Calculated results with some random noise added

At the approximate HSE06 level, the P_Si-V_N complex in beta-Si3N4 (remark: P_Si–v_N can rearrange into a lower defect) shows a 0/-3 charge-state transition energy above the VBM of 4.12 eV.
According to approximate HSE06, C migration by the interstitial mechanism in ZrO2 (space group P21/c) (monoclinic, charge -2) has a hopping barrier for long-range diffusion (within the (1 0 0) plane) of 1.66 eV.
At the approximate HSE06 level, the N_O-Zr_Al pair in α-Al2O3 shows a fixed-charge binding energy for N_O(-1) + Zr_Al(+1) → N_O–Zr_Al(0) of 0.76 eV.
At the approximate HSE06 level, In on the Ga sublattice next to substitutional Si on the As site in zinc-blende GaAs (remark: In_Ga–Si_As(0) may not be converged) shows a neutral-state association energy of 0.13 eV.
At the approximate r2SCAN level, diffusing Ta interstitials with charge +5 in SnO2 (rutile) (remark: r2SCAN's barrier changed by -0.42 eV from the smaller supercell to the larger, so it may not be converged in the cell's size; The lowest form's or the saddle's largest moves, in the smaller cell and then in HSE06, add up to over 0.8 Å, so HSE06's value is less sure) shows a long-range migration barrier (along [1 0 0]) of 1.38 eV.
According to approximate HSE06, Nb on the Mo sublattice next to Se at a site normally held by S in molybdenite (MoS2) (space group P63/mmc) has a pair binding energy at total charge -1 of -0.25 eV.
According to approximate HSE06, Mg substituting for Ti adjacent to substitutional Mg on the Ti site in tetragonal SrTiO3 (remark: sensitive to the host's soft mode; the perfect host can distort, which the reference lacks; the host may rearrange around Mg_Ti–Mg_Ti(0); the host may rearrange around Mg_Ti(0)) has a binding energy with pair and constituents neutral of -0.05 eV.
According to approximate HSE06, substitutional Li on the Ga sublattice paired with a F atom at an interstitial site in wurtzite GaN (space group P63mc) (remark: Li_Ga–F_i(0) can rearrange into a lower defect; Li_Ga–F_i can rearrange into a lower defect) has a 0/-1 level, VBM-referenced of 0.93 eV.
At the approximate HSE06 level, S replacing an O atom in baddeleyite-type HfO2 shows a thermodynamic 0/-1 level above the valence band of 5.35 eV.
According to approximate HSE06, Si occupying one C site in the first coordination shell of Mg occupying one Si site in 4H-SiC has a binding energy of the complex formed via Mg_Si(0) + Si_C(0) → Mg_Si–Si_C(0) of 1.53 eV.
According to approximate r2SCAN, As substituting C and migrating via a C vacancy in the -1 charge state in C (space group Fd-3m) (diamond-cubic) (remark: r2SCAN's barrier changed by -0.77 eV from the smaller supercell to the larger, so it may not be converged in the cell's size) has a long-range migration barrier (in all three dimensions) of 8.56 eV.
According to approximate HSE06, B on Mg's site next to Ti on Mg's site in rock-salt MgO (remark: B_Mg–Ti_Mg(-2) has rearranged away from the named sites; the host may rearrange around B_Mg–Ti_Mg(-2); some electrons of B_Mg–Ti_Mg(-2) may be the host's own; B_Mg–Ti_Mg(-3) can rearrange into a lower defect; B_Mg–Ti_Mg(-3) has rearranged away from the named sites; the host may rearrange around B_Mg–Ti_Mg(-3); some electrons of B_Mg–Ti_Mg(-3) may be the host's own; B_Mg–Ti_Mg can rearrange into a lower defect) has a transition level above valence band (-2/-3) of 6.12 eV.